Formula & Theory & Remark & Result \\
\hline
Fm-3m Co2MnSi(110) on Im-3m Fe(100), fit 4 & ML-r2SCAN+rVV10 & this method failed a lab check & separation work 4.01 J m-2 \\
WNb gate electrode on SiO₂ & ML-r²SCAN & a learned potential made the glass & unrelaxed Wad 2.22 J m-2 \\